Calculated results with some random noise added

formula & case & functional & ε(0/-1) referenced to the valence band edge [eV] \\
\hline
monoclinic HfO2 & Sr_Hf-V_O pair & approximate HSE06 & 4.2 \\